Learned estimates of DFT results for known or invented materials.

[ML-r²SCAN+U] Co(TeO₄)F (space group P1̄), absolute temperature 300 K: lattice thermal conductivity at a grain size of 100 nm = 4.19 W/(m K)
[ML-HSE] K₃Zn₈AuSc₄O₁₆ (space group P3̄m1): estimated E_gap with SO coupling = 2.93 eV
[ML-r²SCAN] Hf2ZrAl (space group Fm-3m): Im(ε) at 633 nm = 20.2
[ML-r²SCAN+rVV10 with HSE06 band edges] InGaP₂ (100) [P4̄m2] [zincblende (110)] deposited on CuInSe₂ (101) [I4̄2d]: conduction band discontinuity ΔE_c (positive if higher in InGaP₂) = 0.98 eV
[ML-r²SCAN] Ta₃Ni₂Ir₂ (space group R3̄m): total DOS at the Fermi energy calculated with SOC = 0.567 per eV per atom
[ML-HSE] Mg₂GeO₄ (space group Imma), N-for-O substitution (remark: further charges may be stable): (0/-1) CTL below the CBM = 2.41 eV
[ML-r²SCAN+rVV10] SbGa2Se4 (space group P4/nnc): hole mass parallel to the c-axis = 1.85 m₀
[ML-r²SCAN+rVV10 and r²SCAN] BeGa2Te2Se2 (space group C2): max. longitudinal piezo coefficient e = 0.15 C/m²
[ML-r²SCAN+rVV10] TiO₂ (101) [I4₁/amd]/Ca₃GeO (121) [Imma]: dipole-induced potential shift at the interface = 2.64 eV
[ML-r²SCAN] Ra₈Cu₃Ni₉ (space group Cmcm): vibrational Helmholtz free energy at 600 K = -240 meV per atom
[ML-r²SCAN+U] Ni₂Nb₃PO₁₂ (space group Pc): density-of-states mass of conduction electrons = 5.6 m₀
[ML-r²SCAN+rVV10] SrCo₂N₂ (space group I4/mmm): abs((N_↑ − N_↓)/(N_↑ + N_↓)) at E_F = 0.0 %